## Ca2La2Se5(001) surface [P21/c], from the bulk band edges
ML-r²SCAN+rVV10 results
ionization energy: 4.81 eV

## NaLiInBi(001) surface [P4/nmm]
ML-r2SCAN results
surface energy: 0.30 J/m2

## In2Si2O7(110) with a CaF2(110) overlayer
ML-r²SCAN+rVV10 with HSE06 band edges results
valence offset (film less substrate): -1.97 eV

## Sn4SCl6 [Cm]
ML-vdW-DF-cx results
predicted band gap: 2.14 eV

## β-AlGa0.5In0.5O3–β-AlGaO3 heterointerface grown on β-Al1.25In0.5Ga0.25O3(010)
an ML model of a dielectric-dependent hybrid + SOC results
remark: this method failed a lab check
hole barrier from the first layer into the second: -0.06 eV

## amorphous La74Lu26 oxynitride with 14% N
ML-r²SCAN with HSE06's shift results
remark: a learned potential made the glass; this method failed a lab check
predicted Tauc gap: 3.25 eV

## RaAl2Se4 [I422]
ML-r²SCAN+rVV10 results
mean electron mass: 0.38 m_e

## Ta4Nb2Si3C3 [C2/c]
ML-r²SCAN+rVV10 results
bulk modulus: 234 GPa